These calculated values have been blurred a little, so none is exact

## α-quartz silica [P3_221], Zr–Zr complex (Zr_Si–Zr_Si)
approximate hybrid DFT (HSE06) results
E_bind (isolated defects minus complex) for p-type limit, EF = Ev: 0.41 eV

## monoclinic hafnium oxide, Sn–F complex (Sn_Hf–F_i)
approximate hybrid DFT (HSE06) results
remark: Sn_Hf–F_i can rearrange into a lower defect; F_i can rearrange into a lower defect
E_bind (isolated defects minus complex) for EF = Ev + Eg/2: -0.13 eV

## β-Si3N4 [P63/m], B on Si's site next to a vacancy of N
approximate hybrid DFT (HSE06) results
E_bind (isolated defects minus complex) for neutral defects: 5.13 eV

## diamond cubic Si [Fd-3m], As on Si's site next to a vacancy of Si
approximate hybrid DFT (HSE06) results
remark: the host may rearrange around v_Si(-2)
E_bind (isolated defects minus complex) for (As_Si-Va_Si)[-] formed from As_Si[+] + Va_Si[2-]: 1.3 eV